Calculated results with some random noise added

monoclinic HfO2 (P21/c), Sr on Hf's site next to Sr on Hf's site by approximate DFT-HSE06 (remark: the host may rearrange around Sr_Hf–Sr_Hf(+1); a lower state of Sr_Hf–Sr_Hf(+1) may be missing; the host may rearrange around Sr_Hf–Sr_Hf(0)) -> E(+1/0) - E_VBM 0.91 eV
2H-molybdenum disulphide (P63/mmc, hexagonal), nitrogen–phosphorus defect pair (N_S–P_S) by approximate DFT-HSE06 (remark: N_S–P_S(-2) has its parts in two layers) -> complex binding energy (positive = bound) for N_S^-1 + P_S^-1 -> (N_S-P_S)^-2 -0.73 eV
zinc-blende CdTe (F-43m), Na on Cd's site next to P on Te's site by approximate DFT-HSE06 -> complex binding energy (positive = bound) for Na_Cd^-1 + P_Te^-1 -> (Na_Cd-P_Te)^-2 -0.69 eV
germania (GeO2) (P42/mnm, tetragonal), diffusion of interstitial copper, rutile, 2+ charge state, unpaired electrons: 1 by approximate DFT-r2SCAN -> ΔE_m ([0 0 1] direction) 0.14 eV
silicon carbide (SiC) (F-43m, cubic), diffusion of interstitial vanadium, 3C, 2+ charge state, unpaired electrons: 3 by approximate DFT-r2SCAN (remark: If the spin changes on the way, to 1 unpaired electrons, the barrier in r2SCAN could be as low as 2.49 eV; If the spin changes on the way, to 1 unpaired electrons, the barrier in HSE06 could be as low as 2.58 eV) -> 3D migration energy barrier E_m 2.87 eV
cuprite (copper(I) oxide), nitrogen–nitrogen defect pair (N_O–N_O) by approximate DFT-HSE06 -> E(-1/-2) - E_VBM 0.88 eV
hexagonal gallium nitride, manganese–sulfur defect pair (Mn_Ga–S_N) by approximate DFT-HSE06 -> complex binding energy (positive = bound) for Mn_Ga^-1 + S_N^+1 -> (Mn_Ga-S_N)^0 0.49 eV
lanthana (La2O3) (P-3m1, trigonal), diffusion of interstitial sodium, hexagonal, 1+ charge state by approximate DFT-HSE06 -> E_mig within the (0 0 1) plane 1.67 eV
zincite (zinc oxide), lithium–lithium defect pair (Li_Zn–Li_Zn) by approximate DFT-HSE06 -> E(-1/-2) - E_VBM 1.06 eV
IGZO (InGaZnO4) (P2/m, monoclinic), fluorine–hydrogen defect pair (F_i–H_i), ordered alloy structure by approximate DFT-HSE06 (remark: F_i–H_i(+2) is lower with its parts further apart; the host may rearrange around F_i–H_i(+2)) -> E(+2/+1) - E_VBM 0.11 eV
HZO (HfZrO4) (Pc, monoclinic), aluminum–tungsten defect pair (Al_Hf–W_Hf), ordered alloy structure by approximate DFT-HSE06 -> acceptor ionization energy (0/-1) 4.42 eV
silicon nitride (Si3N4) (P63/m, hexagonal), migration of the O_N–Va_N pair, β-phase, 2+ charge state by approximate DFT-r2SCAN (remark: At the highest saddle the closed shell isn't the lowest electronic state) -> ΔE_m ([0 0 1] direction) 5.17 eV
carbon (C) (Fd-3m, cubic), aluminum–tin defect pair (Al_C–Sn_C) by approximate DFT-HSE06 -> complex binding energy (positive = bound) for Al_C^0 + Sn_C^0 -> (Al_C-Sn_C)^0 0.91 eV
diamond cubic Si (Fd-3m), In on Si's site next to S on Si's site by approximate DFT-HSE06 -> donor ionization energy (+1/0) 0.24 eV
diamond-cubic germanium, carbon–phosphorus defect pair (C_Ge–P_Ge) by approximate DFT-HSE06 -> E(+1/0) - E_VBM 0.19 eV
h-BN (P63/mmc), Be on B's site next to O on N's site by approximate DFT-HSE06 -> complex binding energy (positive = bound) for Be_B^-1 + O_N^+1 -> (Be_B-O_N)^0 2.1 eV
zinc blende SiGe, boron–vacancy defect pair (B_Ge–Va_Ge), ordered alloy structure by approximate DFT-HSE06 (remark: B_Ge–v_Ge(-2) can rearrange into a lower defect; B_Ge–v_Ge(-3) can rearrange into a lower defect; at or just beyond a band edge in HSE06) -> E(-2/-3) - E_VBM 0.99 eV
zinc blende gallium arsenide (F-43m, cubic), gallium–vacancy defect pair (Ga_As–Va_As) by approximate DFT-HSE06 (remark: Ga_As–v_As can rearrange into a lower defect; v_As can rearrange into a lower defect) -> complex binding energy (positive = bound) for Ga_As^+1 + Va_As^+1 -> (Ga_As-Va_As)^+2 0.46 eV
zinc blende indium phosphide (F-43m, cubic), beryllium–phosphorus defect pair (Be_In–P_In) by approximate DFT-HSE06 -> complex binding energy (positive = bound) for E_F at the VBM 0.22 eV
Ni (Fm-3m), Au migration by the vacancy mechanism, fcc, on Ni's site, paired with a vacancy of Ni by approximate DFT-r2SCAN -> 3D migration energy barrier E_m 1.22 eV
anatase titanium dioxide (I41/amd, tetragonal), aluminum–nitrogen defect pair (Al_Ti–N_O) by approximate DFT-HSE06 (remark: Al_Ti–N_O(+6) may not be converged; the host may rearrange around N_O(+7); N_O(+7) may not be converged) -> complex binding energy (positive = bound) for Al_Ti^-1 + N_O^+7 -> (Al_Ti-N_O)^+6 1.64 eV
zinc telluride (ZnTe) (F-43m, cubic), diffusion of interstitial nickel, zinc-blende, neutral charge state by approximate DFT-r2SCAN -> 3D migration energy barrier E_m 0.52 eV
B1 magnesium oxide, boron–vacancy defect pair (B_Mg–Va_Mg) by approximate DFT-HSE06 -> E(+1/0) - E_VBM -0.13 eV
sapphire (aluminum oxide), carbon–calcium defect pair (C_Al–Ca_Al) by approximate DFT-HSE06 -> E(-1/-2) - E_VBM 5.49 eV
alpha-quartz silica, boron–hafnium defect pair (B_Si–Hf_Si) by approximate DFT-HSE06 -> acceptor ionization energy (0/-1) 1.94 eV
beta-gallium(III) oxide (C2/m, monoclinic), zinc–vacancy defect pair (Zn_Ga–Va_O) by approximate DFT-HSE06 -> E(+1/-1) - E_VBM 3.18 eV
zircon (ZrSiO4), vacancy–hydrogen defect pair (Va_Zr–H_i) by approximate DFT-HSE06 (remark: the host may rearrange around v_Zr–H_i(+2); a lower state of v_Zr–H_i(+2) may be missing; the host may rearrange around v_Zr(+1); a lower state of v_Zr(+1) may be missing) -> complex binding energy (positive = bound) for Va_Zr^+1 + H_i^+1 -> (Va_Zr-H_i)^+2 1.68 eV
beryllium oxide (BeO) (P63mc, hexagonal), diffusion of interstitial gallium, wurtzite, 3+ charge state by approximate DFT-r2SCAN -> E_mig within the (0 0 1) plane 1.46 eV
wurtzite aluminum nitride, yttrium–vacancy defect pair (Y_Al–Va_Al) by approximate DFT-HSE06 (remark: Y_Al–v_Al can rearrange into a lower defect) -> acceptor ionization energy (0/-1) 1.45 eV